Values estimated by a neural network for known or invented materials (not simulated directly)

When SnSrTe6 (Amm2, #38) is calculated with ML-r2SCAN+rVV10, the Pugh ratio (K/G) is 2.31.
We ran ML-DFT (r2SCAN) on NaLi3N (Fd-3m) and found that its Pugh ratio (K/G) is 2.03.
When Mg4Zn3Cd8Bi2Sb (I4/mcm, #140) is calculated with ML-DFT (r2SCAN), the Pugh ratio (K/G) is 2.85.
When Ca4InGaCu2 (P-62m) is calculated with ML-DFT (r2SCAN), the Pugh ratio (K/G) is 2.28.
We ran ML-DFT (r2SCAN) on Ti2Re3Si2 (R-3, #148) and found that its Pugh ratio (K/G) is 2.05.
When Y4IrTa3 (P63/mmc, #194) is calculated with ML-DFT (r2SCAN), the Pugh ratio (K/G) is 2.46.
We ran ML-DFT (r2SCAN) on VPd5 (Cmmm, #65) and found that its Pugh ratio (K/G) is 2.67.
We ran ML-DFT (r2SCAN) on Nd3ZnCrS7 (P63, #173) and found that its Pugh ratio (K/G) is 1.86.
We ran ML-DFT (r2SCAN) on La3Mg4Ga4 (Immm, #71) and found that its Pugh ratio (K/G) is 1.38.
We ran ML-DFT (r2SCAN) on BaTl2SeS (Cc, #9) and found that its Pugh ratio (K/G) is 2.19.
We ran ML-DFT (r2SCAN) on ordered GdSb0.25As0.75 (Fm-3m, #225) and found that its Pugh ratio (K/G) is 1.49.
We ran ML-DFT (r2SCAN) on Zr2Al4AgGe (C2/m, #12) and found that its Pugh ratio (K/G) is 1.62.
We ran ML-r2SCAN+rVV10 on TlBa2F5 (R3m, #160) and found that its Pugh ratio (K/G) is 2.60.
We ran ML-DFT (r2SCAN) on CuZnCr4S8 (F-43m, #216) and found that its Pugh ratio (K/G) is 2.45.
We ran ML-DFT (r2SCAN) on La4In3Ga (P4/mmm) and found that its Pugh ratio (K/G) is 2.18.
When C12H8CaF2O6 (P21/c, #14) is calculated with ML-r2SCAN+rVV10, the Pugh ratio (K/G) is 2.54.
When Ho8Hf3AgRh5C13 (Amm2, #38) is calculated with ML-DFT (r2SCAN), the Pugh ratio (K/G) is 1.96.
We ran ML-DFT (r2SCAN) on Mo5AlTc2 (I4/mcm) and found that its Pugh ratio (K/G) is 2.28.
When SrMg2Zn2 (I4/mmm, #139) is calculated with ML-DFT (r2SCAN), the Pugh ratio (K/G) is 2.23.
When Cu8CoAu2 (C2/m, #12) is calculated with ML-DFT (r2SCAN), the Pugh ratio (K/G) is 3.24.
We ran ML-DFT (r2SCAN) on La2Pt3Al4Si (P-4m2, #115) and found that its Pugh ratio (K/G) is 3.79.
We ran ML-DFT (r2SCAN) on BaSrZr2SeS5 (P-1, #2) and found that its Pugh ratio (K/G) is 1.88.
When Nb4SiSb4 (I4/m, #87) is calculated with ML-DFT (r2SCAN), the Pugh ratio (K/G) is 1.57.
We ran ML-r2SCAN+rVV10 on CeBiAs (P4/nmm) and found that its Pugh ratio (K/G) is 1.65.
When SrAg2B (R-3m, #166) is calculated with ML-DFT (r2SCAN), the Pugh ratio (K/G) is 2.46.
We ran ML-DFT (r2SCAN) on Co3Pd4Ru2Rh2 (P4/mmm, #123) and found that its Pugh ratio (K/G) is 2.25.
We ran ML-DFT (r2SCAN) on La2Rh4InSb3 (P-4m2, #115) and found that its Pugh ratio (K/G) is 3.62.
We ran ML-DFT (r2SCAN) on Y2Ni3CuSb4 (P-4m2, #115) and found that its Pugh ratio (K/G) is 3.80.
When Ba3MgAu2 (P21/m, #11) is calculated with ML-DFT (r2SCAN), the Pugh ratio (K/G) is 2.54.
When ordered BaTe0.5Se0.5 (Pmmn, #59) is calculated with ML-r2SCAN+rVV10, the Pugh ratio (K/G) is 1.75.
When Sr2RhIrAl4 (Amm2) is calculated with ML-DFT (r2SCAN), the Pugh ratio (K/G) is 1.66.
We ran ML-r2SCAN+U on CaNbTeS6 (P42nm, #102) and found that its Pugh ratio (K/G) is 2.71.